Output of a DFT surrogate for materials that may not exist (not simulated directly)

ML-r²SCAN + spin-orbit coupling run on Pr2H2BrAt3 [P3m1] (remark: 4f levels left out) finished: r2SCAN E_g w/ SOC = 2.35 eV
ML-r²SCAN+rVV10 run on Zr2S [C2/m] finished: Im ε_inter at ħω = 1.5 eV = 23.0
ML-r²SCAN run on Mg2Nb2NiAg2Au [P1] finished: imaginary part of the relative permittivity at 633 nm = 20.9
ML-r²SCAN run on Cs4Li2TeO6 [P21/c] finished: maximum longitudinal phonon frequency at the Gamma point = 690 cm-1